Estimates, from a fitted model

For each compound: ML-estimated fundamental gap [eV]; ML-estimated shear modulus G [GPa]; ML-estimated Young's modulus [GPa]; ML-estimated heat of formation [eV/atom]; ML-estimated hardness [HV]
Tb3SO7: 5.62, 52, 133, -3.23, 638
Ibam Rb2ZnSe2: 3.37, 10, 26.0, -1.23, 80
EuCr2BiO9: 1.76, 28, 74, -2.07, 434
K0.1Li0.9GaGe2Se6: 2.47, 15, 40.1, -0.65, 326
As0.98InSb0.02: 0.37, 29, 70, -0.29, 381
ZnRh1.96In0.04O4: 2.12, 60, 160, -1.22, 970
Mg3Sb0.94Bi1.06: 0.15, 15, 39.2, -0.42, 69
AgBiGeSe3: 0.90, 15, 39.4, -0.26, 120
F-43m SiC0.94Sb0.06: 2.02, 160, 381, -0.29, 2858
Ba2SmInO5: 3.78, 45, 116, -2.91, 567
Ni3.5Pb1.5O6: 1.31, 54, 141, -1.16, 643
CeTm3S6: 1.46, 36, 92, -2.36, 362
Cu0.06Tl0.94S: 1.13, 10, 26.4, -0.28, 62
Cr3Fe7O26Tb6Zn2: 1.75, 71, 190, -2.61, 1041
Cs7O8Sc3: 3.84, 16, 42.7, -2.45, 250
Nb2Co3PbO9: 2.20, 56, 147, -2.03, 750